Surrogate-model predictions for known or invented materials (not simulated directly)

Calculations on DyZnAl [P63/mmc] with ML-r²SCAN yield a reflectance at a wavelength of 650 nm of 53.6 %.